To the reader: each result here is what a machine-learned model estimates the named functional would give, not a calculation or measurement. Some random noise has been added.

Within ML-predicted HSE, the binding energy E<sub>b</sub> (isolated defects minus complex) for neutral defects for a ruthenium–indium defect pair (Ru<sub>i</sub>–In<sub>Ge</sub>) in diamond-cubic Ge (Fd-3m) comes to 1.1 eV.
The table lists the ML-predicted r²SCAN+rVV10 relaxed adhesion energy (work per area to split the interface, minimized over which surface keeps the impurity) for Cu(111) on aluminium diboride-structured MgB<sub>2</sub>(10-11) with H at a dose of 1.2e15 cm^-2 between them (remark: this method has passed no lab check, and failed one on pairs that react) as 0.94 J m⁻².
When the Sb(0001)/wurtzite-structured ZnO(10-10) interface with 10.9 atoms of Cr per square nanometre (remark: this method failed a lab check: a work of adhesion's change between two substrates) is treated with ML-predicted r²SCAN+rVV10, the work of adhesion (energy per area to part the interface into relaxed surfaces, leaving the impurity where the energy is lower) is 1.4 J m⁻².
As for one Ta atom in an interstitial position at an interface site in the ZrGe<sub>2</sub>/SiGe(001) stack (remark: an idealized interface), the dopant segregation energy (best interface site relative to the semiconductor interior, negative if the interface is preferred) with ML-predicted r²SCAN comes out at -2.07 eV.
Within ML-predicted HSE, the E$_{b}$ for neutral defects (isolated defects minus complex) for the Re$_\text{Zn}$–Zr$_\text{Zn}$ pair in zinc-blende ZnS (F$\bar{4}$3m) comes to about 1.80 eV.
For reference, the ML-predicted HSE binding energy for neutral pair from neutral constituents (> 0 is attractive) for a S substitutional on N neighboring an In substitutional on B in hexagonal BN is about 2.97 eV.
When an overlayer of Ti(0001) on VSi-terminated A15-structured V<sub>3</sub>Si(001) with an amount of H equivalent to 0.93 ML at the buried interface (remark: not checked against measurements) is treated with ML-predicted r²SCAN, the work of separation after relaxation is about 3.0 J m⁻².
The ML-predicted r²SCAN+rVV10 interfacial work of separation for Ga<sub>2</sub>O<sub>3</sub>(100) (β-gallia type) covered first with Mg at an areal density of 10.0 nm^-2 and then with Mo(110) (remark: this method failed a lab check: a work of adhesion's change between two substrates) is 1.8 J m⁻².
